Surrogate-model predictions

According to ML-HSE06, Zr on Hf's site next to interstitial H in monoclinic HfO2 (P21/c) has a binding energy (positive if they attract) (Zr_Hf(0) + H_i(+1) → Zr_Hf–H_i(+1)) of 0.01 eV.

According to estimated HSE06, a substitutional Al impurity at the C site adjacent to a substitutional B impurity at the C site (Al$_{\mathrm{C}}$–B$_{\mathrm{C}}$) in 4H-carborundum has a binding energy (positive if they attract) (Al_C(+1) + B_C(0) → Al_C–B_C(+1)) of 1.36 eV.

According to ML-HSE06, a substitutional Li impurity at the Zr site adjacent to a substitutional Ta impurity at the Zr site (Li$_{\mathrm{Zr}}$–Ta$_{\mathrm{Zr}}$) in baddeleyite (zirconium(IV) oxide) has a binding energy (positive if they attract) (Li_Zr(-1) + Ta_Zr(+1) → Li_Zr–Ta_Zr(0)) of 0.36 eV.

At the estimated HSE06 level, a substitutional C impurity at the Al site adjacent to K in an interstitial position (C$_{\mathrm{Al}}$–K$_{\mathrm{i}}$) in corundum (aluminum(III) oxide) shows a binding energy (positive if they attract) (Fermi level at the valence band's top) of -0.03 eV.